InSbTe2O (R3m, #160), temperature: 300 K by ML-r²SCAN+rVV10 -> median mean free path of heat-carrying phonons 13.5 nm